Estimated by a model fitted to DFT

rhombohedral MoS2 (0001) with a cubic Li2Te (111) overlayer by ML-estimated r²SCAN+rVV10 → W_sep 0.25 J m-2
I4/mmm TiAl3(101) on R-3m LiPb(11-20) by ML-estimated r²SCAN+rVV10 → W_sep 1.6 J m-2